## CaGa$_{4}$O$_{7}$(20$\bar{1}$)/CoF$_{2}$(100) stack
ML-r²SCAN+rVV10 with HSE06 band edges results
band offset VBM(CaGa$_{4}$O$_{7}$) − VBM(CoF$_{2}$): -0.52 eV

## HgGaAlS4 (Imma)
ML-hybrid DFT (HSE06) results
estimated energy gap: 1.83 eV

## Sr$_{0.5}$Ca$_{0.5}$SnO$_{3}$–CaHfO$_{3}$ heterointerface, pseudomorphic on PbZr$_{0.5}$Ge$_{0.5}$O$_{3}$(001)
an ML model of a dielectric-dependent hybrid + SOC results
remark: this method failed a lab check
band offset VBM(Sr$_{0.5}$Ca$_{0.5}$SnO$_{3}$) − VBM(CaHfO$_{3}$): -0.38 eV

## HfO$_{2}$/crystalline ScWN$_{2}$ interface, interfacial oxygen 7 nm⁻²
ML-DFT (r2SCAN) results
remark: a learned potential made the glass; this method failed a lab check
effective workfunction Φ$_{eff}$: 4.68 eV

## film of C$_{49}$-TiSi$_{2}$ on AlGaN$_{2}$(000$\bar{1}$)
ML-DFT (r2SCAN) results
γ$_{int}$: 0.62 J/m^2

## Ga$_{3}$Ge$_{2}$O$_{14}$SbZn$_{3}$ (P321, no. 150), $\mathrm{Zn_{i}}$ diffusion, ion charge: 2, path: the easiest
ML-r²SCAN on a learned potential's paths results
E$_{m}$: 0.68 eV

## Er$_{2}$PtSi$_{3}$ (P6$_{3}$/mmc, no. 194), Pt–Si antisite pair, charge: 0
ML-DFT (r2SCAN) results
energy cost of swapping two nearby atoms: 1.22 eV

## La$_{2}$N$_{4}$SnSrZr$_{3}$ (P4/mmm, no. 123)
ML-DFT (r2SCAN) results
remark: without LO-TO splitting
top zone-centre optical mode: 568 cm-1

## monolayer WSi2N4 on TiSe2
ML-r²SCAN+rVV10 with HSE06 band edges results
remark: this method failed a lab check
electron barrier height: 2.32 eV

## amorphous As$_{0.47}$S$_{0.4}$Ga$_{0.13}$
ML-r²SCAN+D3 results
remark: a learned potential made the glass
estimated band gap excluding tail states: 1.56 eV

## CuNRu (P2/m, no. 10)
ML-DFT (r2SCAN) results
remark: without LO-TO splitting
top zone-centre optical mode: 746 cm-1

## CeMo$_{2}$NSi$_{2}$ (P4/mmm, no. 123), (102) face
ML-DFT (r2SCAN) results
work function Φ: 3.92 eV

## Ca$_{3}$CsSi$_{20}$Zn$_{3}$ (P4$_{2}$/mmc, no. 131), (100) face
ML-DFT (r2SCAN) results
γ$_{surf}$: 0.94 J/m^2

## Nb$_{5}$Pd$_{4}$Sr$_{3}$ (P4/mmm, no. 123)
ML-DFT (r2SCAN) results
ΔE$_{f}$: -0.22 eV per atom

## LiNa$_{3}$O$_{7}$P$_{2}$ (C222$_{1}$, no. 20)
ML-DFT (r2SCAN) results
low-frequency dielectric constant: 7.4

## TiCoP (Pnma), (210) surface
ML-DFT (r2SCAN) results
γ$_{surf}$: 2.11 J/m^2

## Cd$_{3}$HgSe$_{8}$Zn$_{4}$ (P$\bar{4}$m2, no. 115)
ML-r²SCAN+rVV10 results
isotropic average of the lattice thermal conductivity tensor at 300 K without isotopic disorder (phonon Boltzmann equation, r2SCAN meta-GGA): 2.07 W m-1 K-1

## In0.5Al0.25Ga0.25As/In0.0625Al0.1875Ga0.75As0.375P0.0625Sb0.5625 on InP(110)
ML-HSE06 + SOC results
remark: this method failed a lab check
band offset CBM(In$_{0.0625}$Al$_{0.1875}$Ga$_{0.75}$As$_{0.375}$P$_{0.0625}$Sb$_{0.5625}$) − CBM(In$_{0.5}$Al$_{0.25}$Ga$_{0.25}$As): 0.46 eV

## 1L MoS$_{2}$ covered by P$_{2}$O$_{5}$
ML-r²SCAN with hybrid band edges results
remark: a learned potential made the glass; this method failed a lab check
conduction band offset (CBO, P$_{2}$O$_{5}$ minus MoS$_{2}$): 2.66 eV

## CaSe$_{4}$Zn$_{3}$ (Amm2, no. 38)
ML-r²SCAN+rVV10 results
CBM effective mass: 0.194 m_0

## hafnium(IV) carbide (HfC) (Fm$\bar{3}$m, no. 225), C vacancy ($\mathrm{V_{C}}$) diffusion, path: the easiest
ML-r²SCAN on a learned potential's paths results
E$_{m}$: 4.73 eV

## amorphous Se$_{0.62}$Te$_{0.38}$
ML-r²SCAN+rVV10 results
remark: a learned potential made the glass
Young's modulus E: 15.5 GPa

## In$_{2}$Na$_{8}$O$_{7}$ (P2$_{1}$/c, no. 14)
ML-hybrid DFT (HSE06) results
high-frequency dielectric constant ε$_{∞}$: 2.86

## Al$_{0.8125}$Ga$_{0.1875}$As$_{0.4375}$Sb$_{0.5625}$–InAlAs (93.75% In) heterointerface, pseudomorphic on InAs(110)
ML-HSE06 + SOC results
remark: this method failed a lab check
band offset CBM(In$_{0.9375}$Al$_{0.0625}$As) − CBM(Al$_{0.8125}$Ga$_{0.1875}$As$_{0.4375}$Sb$_{0.5625}$): -1.12 eV